Estimated by a model fitted to DFT

| compound | space group | case | functional | remark | result |
|---|---|---|---|---|---|
| MgO | Fm-3m | Ar(i) in the -2 charge state, rock-salt | ML-estimated r2SCAN | - | migration barrier 1.45 eV |
| Si | - | B_Si bound to a nearest-neighbour Si vacancy, q = +1, diamond-cubic | ML-r2SCAN | - | rate-limiting migration barrier 2.14 eV |
| wurtzite AlN | - | single Re atom replacing Al as a nearest neighbour of one Ge atom in place of a host Al atom | surrogate HSE06 | shallow levels aren't counted | +3/+2 level relative to the VBM 1.64 eV |
| α-quartz SiO2 | - | complex of an interstitial Na atom and a single H interstitial at nearest-neighbour separation | ML-HSE06 | - | binding energy (positive if they attract) (H_i(-1) + Na_i(+1) → H_i–Na_i(0)) 1.76 eV |
| zinc-blende GaAs | - | Sn atom occupying a Ga site paired with a K atom at an interstitial site | ML-estimated HSE06 | - | energy released by the reaction Sn_Ga(+1) + K_i(+1) + 2 e⁻ → Sn_Ga–K_i(0) -0.07 eV |
| AlAs | F-43m | diffusing Br interstitials [-1], zinc-blende | ML-estimated HSE06 | - | migration enthalpy 1.13 eV |
| β-Si3N4 | - | Sb on Si's site next to Y on Si's site | estimated HSE06 | shallow levels aren't counted | E_C − ε(0/-2) 1.83 eV |
| SiGe, ordered as zinc blende (the real alloy is random) | - | S_Si-Sb_Si pair | surrogate HSE06 | - | energy gain upon S_Si(0) + Sb_Si(+1) + e⁻ → S_Si–Sb_Si(0) 0.31 eV |